Estimated by a model fitted to DFT

- Nb<sub>3</sub>Sn (110) [Pm-3n]/VNi<sub>3</sub> (101) [I4/mmm]: ML-predicted r²SCAN+rVV10 work of separation 5.13 J/m²
- Fm-3m Al(111) on Im-3m V(110): ML-predicted r²SCAN+rVV10 work of separation 4.2 J/m²
- Tl (10-11) [P6<sub>3</sub>/mmc]/Sr<sub>2</sub>Sn (001) [Pnma]: ML-predicted r²SCAN+rVV10 (remark: this method failed a lab check: work of separation) work of separation 0.99 J/m²
- ScGe (010) [Cmcm]/Co (110) [Fm-3m]: ML-predicted r²SCAN+rVV10 work of separation 2.87 J/m²